A fitted model's guesses for possibly hypothetical materials (not first-principles results).

LaMgAuO₃ (#8) was studied in ML-DFT (r2SCAN), where its estimated minimum direct band gap equals 2.7 eV.
Within ML-r²SCAN+rVV10, the (201) surface of BiRuTe (P213) is found to have an azimuthally averaged tensile surface stress of 0.5 N/m.
Within ML-DFT (r2SCAN), Sc₆Pd₅Ga (#65) is found to have a ρλ figure of merit along the worst transport axis of 13 ×10⁻¹⁶ Ω m².
Nb₅AlZn₄ (#123) was studied in ML-DFT (r2SCAN), where its daylight transmittance of a 10 nm film equals 22 %.